# Output of a DFT surrogate for possibly hypothetical materials

Crystal; Space group; Method; Result
AuRb4BrCl2; I4/mmm; ML-r2SCAN+rVV10; CBM effective mass 0.66 m_e
Nb12InGa3C8; P6/mmm; ML-LDA; estimated band-gap energy 0.00 eV